Output of a DFT surrogate for possibly hypothetical materials

Within ML-r2SCAN+rVV10, amorphous Si15Zn15Te70 (remark: a learned potential made the glass) is found to have a material density of 4.98 g/cm3.

melt-quenched amorphous aluminum hafnium silicon oxynitride (Al₀.₅Hf₀.₂₉Si₀.₂₁O₁.₀₈₅N₀.₄₄₃) was studied in ML-r2SCAN+rVV10 (remark: a learned potential made the glass), where its material density equals 5.33 g/cm3.

melt-quenched amorphous In₀.₈B₀.₁₃Si₀.₀₇O₁.₅₃ was studied in ML-r2SCAN+rVV10 (remark: a learned potential made the glass), where its material density equals 6.17 g/cm3.

melt-quenched amorphous Si₀.₅₃Zr₀.₃₇Y₀.₁ was studied in ML-r2SCAN+rVV10 (remark: a learned potential made the glass), where its material density equals 5.10 g/cm3.

amorphous Ge36As4Te60 was studied in ML-r2SCAN+rVV10 (remark: a learned potential made the glass), where its material density equals 5.42 g/cm3.

melt-quenched amorphous Nb₀.₄₈Ta₀.₃₃Al₀.₁₉O₂.₃₁ was studied in ML-r2SCAN+rVV10 (remark: a learned potential made the glass), where its material density equals 5.18 g/cm3.

Within ML-r2SCAN+rVV10, a-(WO3)0.895(Al2O3)0.105 (remark: a learned potential made the glass) is found to have a material density of 5.06 g/cm3.

melt-quenched amorphous Al₀.₃₇Te₀.₃₄Se₀.₂₂As₀.₀₇ was studied in ML-r2SCAN+rVV10 (remark: a learned potential made the glass), where its material density equals 4.40 g/cm3.

Within ML-r2SCAN+rVV10, melt-quenched amorphous silicon lanthanum oxynitride (Si₀.₇₃La₀.₂₇O₀.₇₆₄N₀.₇₃₄) (remark: a learned potential made the glass) is found to have a material density of 4.02 g/cm3.

Within ML-r2SCAN+rVV10, melt-quenched amorphous Sn₀.₇₃Si₀.₁₉W₀.₀₈O₂.₀₈ (remark: a learned potential made the glass) is found to have a material density of 5.73 g/cm3.

Within ML-r2SCAN+rVV10, amorphous Hf61Fe39 oxynitride with 41% N (remark: a learned potential made the glass) is found to have a material density of 8.62 g/cm3.

a-W₀.₇₉Si₀.₁₇C₀.₀₄ was studied in ML-r²SCAN (remark: a learned potential made the glass), where its material density equals 16.30 g/cm3.